{"formula": "Tb3Rh2Ga3", "sg": "Pnma", "xc": "ML-DFT (PBEsol)", "intrinsic resistivity at 300 K [micro-ohm cm]": 92}
{"formula": "Sr2KAg9Au6", "sg": "Cmmm", "xc": "ML-DFT (r2SCAN)", "intrinsic resistivity at 300 K [micro-ohm cm]": 11.3}
{"formula": "Ti6V3NiSb11", "sg": "Pnnm", "xc": "ML-DFT (PBEsol)", "intrinsic resistivity at 300 K [micro-ohm cm]": 100}
{"formula": "PrIrAl", "sg": "Pnma", "xc": "ML-DFT (r2SCAN)", "intrinsic resistivity at 300 K [micro-ohm cm]": 64}
{"formula": "Hf2AuGa2", "sg": "P4/mbm", "xc": "ML-DFT (r2SCAN)", "intrinsic resistivity at 300 K [micro-ohm cm]": 50}
{"formula": "Pt2LiAl", "sg": "P4/mmm", "xc": "ML-PBEsol + spin-orbit coupling", "intrinsic resistivity at 300 K [micro-ohm cm]": 5.8}
{"formula": "LaPtSn", "sg": "P-62m", "xc": "ML-PBEsol + spin-orbit coupling", "intrinsic resistivity at 300 K [micro-ohm cm]": 48}
{"formula": "LaFeMo3", "sg": "I4mm", "xc": "ML-DFT (r2SCAN)", "intrinsic resistivity at 300 K [micro-ohm cm]": 58}
{"formula": "TiIn2Ge", "sg": "I4/mmm", "xc": "ML-DFT (r2SCAN)", "intrinsic resistivity at 300 K [micro-ohm cm]": 39.9}
{"formula": "TiCd3", "sg": "P-6m2", "xc": "ML-DFT (r2SCAN)", "intrinsic resistivity at 300 K [micro-ohm cm]": 29.4}
{"formula": "YFr2", "sg": "P6/mmm", "xc": "ML-DFT (r2SCAN)", "intrinsic resistivity at 300 K [micro-ohm cm]": 65}
{"formula": "MgTi5", "sg": "P-62m", "xc": "ML-DFT (r2SCAN)", "intrinsic resistivity at 300 K [micro-ohm cm]": 89}
{"formula": "TiCd", "sg": "Amm2", "xc": "ML-DFT (r2SCAN)", "intrinsic resistivity at 300 K [micro-ohm cm]": 38.4}
{"formula": "BaSrAg2O4", "sg": "I4/mmm", "xc": "ML-DFT (r2SCAN)", "intrinsic resistivity at 300 K [micro-ohm cm]": 18.5}
{"formula": "Sc4MgZn3", "sg": "P4/mmm", "xc": "ML-DFT (r2SCAN)", "intrinsic resistivity at 300 K [micro-ohm cm]": 35.0}
{"formula": "Hf2Te5", "sg": "P-3m1", "xc": "ML-DFT (r2SCAN)", "intrinsic resistivity at 300 K [micro-ohm cm]": 90}
{"formula": "ErRhTl", "sg": "P63mc", "xc": "ML-DFT (r2SCAN)", "intrinsic resistivity at 300 K [micro-ohm cm]": 51}
{"formula": "Pd5InS", "sg": "P4/mmm", "xc": "ML-DFT (r2SCAN)", "intrinsic resistivity at 300 K [micro-ohm cm]": 33.4}
{"formula": "Ba6CaMg", "sg": "I4/mmm", "xc": "ML-DFT (r2SCAN)", "intrinsic resistivity at 300 K [micro-ohm cm]": 74}
{"formula": "Y3Pt2", "sg": "P6_3/mcm", "xc": "ML-PBEsol + spin-orbit coupling", "intrinsic resistivity at 300 K [micro-ohm cm]": 151}
{"formula": "ScSn2", "sg": "Imma", "xc": "ML-DFT (r2SCAN)", "intrinsic resistivity at 300 K [micro-ohm cm]": 27.9}
{"formula": "Nb2Te", "sg": "P4/nmm", "xc": "ML-DFT (r2SCAN)", "intrinsic resistivity at 300 K [micro-ohm cm]": 198}
{"formula": "Ta4Si3W8C2N4", "sg": "Cmcm", "xc": "ML-DFT (PBEsol)", "intrinsic resistivity at 300 K [micro-ohm cm]": 37.2}
{"formula": "La6Y2Al3Ga4Cu6", "sg": "R-3m", "xc": "ML-DFT (PBEsol)", "intrinsic resistivity at 300 K [micro-ohm cm]": 124}